an ML model of a dielectric-dependent hybrid+SOC predicts that the junction between β-AlIn<sub>0.25</sub>Ga<sub>0.75</sub>O<sub>3</sub> and β-(In<sub>0.25</sub>Ga<sub>0.75</sub>)<sub>2</sub>O<sub>3</sub> on a (001) β-Al<sub>0.25</sub>Ga<sub>1.75</sub>O<sub>3</sub> substrate (remark: this method failed a lab check) has an E<sub>c</sub>(β-In<sub>0.5</sub>Ga<sub>1.5</sub>O<sub>3</sub>) - E<sub>c</sub>(β-AlIn<sub>0.25</sub>Ga<sub>0.75</sub>O<sub>3</sub>) of -0.90 eV. ML-r²SCAN with HSE06 band edges gives interstitial H in CsInSe2 (space group C2/c) (in the growth that favours it most) (remark: further charges may be stable) a formation energy for E<sub>F</sub> in the middle of the band gap of 1.47 eV. ML-r²SCAN gives As4 Cu3 Ge2 Sb5 Te6 (space group C2) a bulk modulus K of 41.5 GPa. ML-r²SCAN gives intermetallic Y<sub>4</sub>ZnIn<sub>3</sub> (space group P4/mmm) an electron-phonon resistivity at 300 K of 38.4 uOhm cm. ML-r²SCAN gives intermetallic Pr<sub>3</sub>Nb<sub>2</sub>Ag<sub>3</sub>W (space group P3) a bulk modulus K of 81 GPa. ML-HSE06+SOC gives Cd0.375Mg0.625S0.9375Te0.0625/AlAs0.875P0.125 on InSb(001) (remark: this method failed a lab check) an E<sub>c</sub>(AlAs<sub>0.875</sub>P<sub>0.125</sub>) - E<sub>c</sub>(Cd<sub>0.375</sub>Mg<sub>0.625</sub>S<sub>0.9375</sub>Te<sub>0.0625</sub>) of -0.11 eV. ML-r²SCAN+rVV10 predicts that amorphous In<sub>26</sub>Ge<sub>5</sub>Si<sub>26</sub>Sb<sub>43</sub> (remark: a learned potential made the glass) has a density of 5.68 g/cm^3. ML-HSE06+SOC gives Al0.5Ga0.5As/AlP on In0.1875Ga0.8125P(001) (remark: this method failed a lab check) an E<sub>v</sub>(Al<sub>0.5</sub>Ga<sub>0.5</sub>As) - E<sub>v</sub>(AlP) of 0.92 eV. an ML model of a dielectric-dependent hybrid+SOC predicts that the junction between β-(Al<sub>0.25</sub>Ga<sub>0.75</sub>)<sub>2</sub>O<sub>3</sub> and β-Al<sub>0.5</sub>In<sub>0.25</sub>Ga<sub>1.25</sub>O<sub>3</sub> on a (010) β-Al<sub>0.75</sub>In<sub>0.5</sub>Ga<sub>0.75</sub>O<sub>3</sub> substrate (remark: this method failed a lab check) has an E<sub>c</sub>(β-Al<sub>0.5</sub>In<sub>0.25</sub>Ga<sub>1.25</sub>O<sub>3</sub>) - E<sub>c</sub>(β-Al<sub>0.5</sub>Ga<sub>1.5</sub>O<sub>3</sub>) of -0.20 eV. ML-r²SCAN+rVV10 predicts that P63/mmc Be(0001) on R-3c IrF3(10-14) (remark: this method failed a lab check) has a W<sub>sep</sub> of 3.06 J m⁻². an ML model of the study of adsorption in HSE06 (starting from r²SCAN's structures) predicts that the (111) surface of MgPd3 (space group Pm-3m) has an adsorption energy E<sub>ads</sub> of CO calculated with the HSE06 hybrid functional of -1.94 eV. ML-r²SCAN gives Co1 La1 O6 Te1 (space group P312) (temperature: 300) an isotopically pure average lattice thermal conductivity at 300 K (r2SCAN, BTE) of 9.8 W/(m·K). ML-r²SCAN gives SrGa2Sn3 (space group P6522) a bulk modulus K of 43.7 GPa. ML-r²SCAN+rVV10 with HSE06 band edges gives the cubic YNiSb(110)/monoclinic HfZrO<sub>4</sub>(001) [ferroelectric hafnia (100)] heterojunction an E<sub>v</sub>(YNiSb) - E<sub>v</sub>(HfZrO<sub>4</sub>) of 4.32 eV. an ML model of a learned potential predicts that amorphous 51.9TiO<sub>2</sub>·40SiO<sub>2</sub>·8.1La<sub>2</sub>O<sub>3</sub> has a density of 3.84 g/cm^3. ML-r²SCAN+rVV10 gives As1 Ge3 Se2 (space group P3m1) a bulk modulus K of 39.3 GPa.